{"formula": "PtCo4Zn4Li", "sg": "I4/mmm, tetragonal", "xc": "ML-optB86b-vdW", "estimated energy band gap [eV]": 0.00}
{"formula": "SnPd6Mn5", "sg": "P2/m, monoclinic", "xc": "ML-r²SCAN", "ωp [eV]": 2.76}
{"formula": "Lu0.8Al0.2O1.5/4H-SiC heterojunction", "xc": "ML-r2SCAN with hybrid band edges", "remark": "a learned potential made the glass; this method failed a lab check", "conduction band discontinuity (barrier for electrons) [eV]": 0.32}
{"formula": "amorphous ZnO-GeO2-SnO2-MgO (24 mol% GeO2, 23 mol% SnO2 and 21 mol% MgO, balance ZnO)", "xc": "ML-r2SCAN+rVV10", "remark": "a learned potential made the glass", "volumetric mass density [g/cc]": 5.19}
{"formula": "Cu6LaSr8", "sg": "R-3, rhombohedral", "xc": "ML-r²SCAN", "ΔEf [eV atom⁻¹]": 0.00}
{"formula": "Al0.1875Ga0.8125N/In0.125Al0.8125Ga0.0625N on GaN(0001)", "xc": "ML-HSE06 + spin-orbit coupling", "remark": "this method failed a lab check", "valence band offset ΔEv (positive if lower in In0.125Al0.8125Ga0.0625N) [eV]": 0.26}
{"formula": "Cd6TaPr3Ge3O19", "sg": "C2/m, monoclinic", "xc": "ML-r²SCAN", "ε∞ (r2SCAN)": 4.49}
{"formula": "Hg0.375Zn0.625S0.125Te0.875/InGaAs (In fraction 0.625) interface on a (001) InP substrate", "xc": "ML-HSE06 + spin-orbit coupling", "remark": "this method failed a lab check", "valence band offset ΔEv (positive if lower in In0.625Ga0.375As) [eV]": 0.28}
{"formula": "amorphous Se54Fe31S15", "xc": "ML-r²SCAN", "remark": "a learned potential made the glass", "low-frequency dielectric constant": 13.0}
{"formula": "MgSnCa2Te4", "sg": "Cmmm, orthorhombic", "xc": "ML-r2SCAN+rVV10", "ΔEf [eV atom⁻¹]": -1.25}
{"formula": "Na3AlZn2CdIn2As6", "sg": "C2/c", "xc": "ML-r2SCAN+rVV10", "shear modulus μ [GPa]": 24.9}
{"formula": "amorphous Hf65Sc19Al16 oxide", "xc": "ML-r2SCAN+rVV10", "remark": "a learned potential made the glass", "volumetric mass density [g/cc]": 7.77}